Estimates, from a fitted model

# ML-estimated band-gap energy [eV]; ML-estimated bulk modulus [gigapascals]; ML-estimated thermal conductivity κ [W/(cm K)]; ML-estimated Knoop hardness [HV]; ML-estimated formation enthalpy [eV/atom]
GdInSeSO, 1.8 69 0.018 331 -2.03
GaScBa₂Se₅ (Cmc2₁), 2.0 43.6 0.008 282 -1.80
AgIn₂Te₂P, 0.9 44.8 0.012 210 -0.30
Zr₀.₉₂Hf₀.₀₈Br₃, 0.9 16.2 0.010 141 -1.63
Sr₀.₉Ca₀.₁Cd₂As₂, 0.74 53 0.023 236 -0.70
B₀.₈La₃.₂CCl₆O, 3.2 46.8 0.012 295 -2.41
Mg₀.₆₉Zn₀.₃₁WO₄, 4.1 155 0.031 821 -2.46
Cu₁.₈₇₂Ag₀.₀₇₈Zn₁.₁Sn₀.₉₆Se₄, 1.0 61 0.028 244 -0.49
AgSn₂As₃O₁₂, 3.3 99 0.042 591 -1.51
Ba₀.₉₉Sr₀.₀₁O₂, 3.9 79 0.019 348 -2.22
Fe₃SiAg₃Se₈, 1.0 45.4 0.0072 186 -0.35
Ir0.94Tb0.06AsS, 1.6 175 0.11 1389 -0.72
CsSnN, 1.3 28.2 0.019 279 -0.20
Sr1.99Ca0.01NiWO6, 3.2 153 0.030 830 -2.62
Cd4S3O, 2.1 67 0.050 160 -0.87
Hg3WS4Br (P63mc), 2.3 26.2 0.0046 100 -0.42